{"compound": "monoclinic hafnium zirconium titanium carbide (Hf3Zr16TiC20)", "space_group": "Cm", "method": "ML-r²SCAN", "Drude plasma frequency [eV]": 3.06}
{"compound": "orthorhombic intermetallic LaCrFe11", "space_group": "Imm2", "method": "ML-r²SCAN", "Drude plasma frequency [eV]": 2.78}
{"compound": "triclinic TiMn8Al2Si2C5", "space_group": "P1", "method": "ML-r²SCAN", "Drude plasma frequency [eV]": 1.67}
{"compound": "monoclinic strontium zinc tantalum oxide (Sr2ZnTaO6)", "space_group": "P21/c", "method": "ML-r²SCAN", "Drude plasma frequency [eV]": 1.78}
{"compound": "cubic intermetallic TiPdMoIr", "space_group": "F-43m", "method": "ML-r²SCAN", "Drude plasma frequency [eV]": 4.65}
{"compound": "hexagonal intermetallic Y2TaGa2Pt2", "space_group": "P-6", "method": "ML-r²SCAN", "Drude plasma frequency [eV]": 2.66}
{"compound": "Ca2Ni4SbSn3", "space_group": "P21/m", "method": "ML-r²SCAN", "Drude plasma frequency [eV]": 4.19}
{"compound": "orthorhombic intermetallic Y2MnNi8", "space_group": "Pmm2", "method": "ML-r²SCAN", "Drude plasma frequency [eV]": 2.97}
{"compound": "Ba3Mg6Al5VAg", "space_group": "P4/mmm", "method": "ML-r²SCAN", "Drude plasma frequency [eV]": 2.59}
{"compound": "tetragonal Ti3AlCrBiRu3Au3", "space_group": "P4/mmm", "method": "ML-r²SCAN", "Drude plasma frequency [eV]": 3.09}
{"compound": "IrCoRuSb2", "space_group": "I-4m2", "method": "ML-r²SCAN", "Drude plasma frequency [eV]": 3.45}
{"compound": "tetragonal intermetallic TaNbCrRu", "space_group": "P4mm", "method": "ML-r²SCAN", "Drude plasma frequency [eV]": 4.08}
{"compound": "rhombohedral intermetallic Hf3TiPd4Rh4", "space_group": "R3", "method": "ML-r²SCAN", "Drude plasma frequency [eV]": 2.92}
{"compound": "tetragonal intermetallic ZrPd4Sn6", "space_group": "I-42m", "method": "ML-r²SCAN", "Drude plasma frequency [eV]": 3.46}
{"compound": "Si2ZnIn", "space_group": "P4/mmm", "method": "ML-r²SCAN", "Drude plasma frequency [eV]": 8.72}
{"compound": "tetragonal intermetallic Sr2Mg", "space_group": "P4/mmm", "method": "ML-r²SCAN", "Drude plasma frequency [eV]": 3.71}